# Neural-network predictions

We ran ML-r2SCAN on CsKCo(CN)4 (C2/c) and found that its hole Frohlich coupling is 16.5.